Estimates, from a fitted model

Columns: ML-estimated optical dielectric constant; ML-estimated characteristic Debye temperature [kelvins]
Ru$_{0.5}$Os$_{0.5}$S$_{1.96}$ is 14.2, 480
BaCsF$_{11}$Te$_{2}$ is 2.33, 190
Zn3Se4O10Cl2 is 3.37, 270
MnBi$_{0.4}$Sb$_{1.6}$Te$_{4}$ is 29.4, 160
Si$_{3}$(LaO$_{3}$)$_{4}$ (space group I$\bar{4}$3d) is 3.51, 460
HgMnS$_{3}$ is 8.6, 220
Al$_{0.06}$Y$_{0.06}$Ga$_{0.38}$In$_{0.5}$P is 9.1, 340
Cu0.8Zn0.2O is 6.1, 350
Rb$_{8}$Se$_{3}$I$_{2}$Br$_{18}$ is 4.02, 130
CuHgS$_{5}$Bi$_{2}$ is 11.8, 190
NdMnNb2P3O11 is 3.94, 450
Rb$_{3}$P (space group P6$_{3}$/mmc) is 6.2, 140
MoCl4 is 4.73, 190
Na$_{3}$ScZn$_{3}$FeF$_{15}$ is 2.06, 380
Cs$_{4}$SbAsO$_{5}$ is 3.13, 160
Mg$_{0.2}$Pb$_{0.8}$I$_{2}$ is 6.4, 110